{"formula": "H14C9S3N2O2", "sg": "Cm", "xc": "ML-r²SCAN", "static permittivity": 4.1}
{"formula": "TlHoO2", "sg": "R-3m", "xc": "ML-r²SCAN and r²SCAN+rVV10", "static permittivity": 25}
{"formula": "Ta₄Ag₂O₁₁", "sg": "R-3c, no. 167", "xc": "ML-r²SCAN", "static permittivity": 82}
{"formula": "Zn₂SeS", "sg": "P3m1, no. 156", "xc": "ML-r²SCAN and r²SCAN+rVV10", "static permittivity": 9}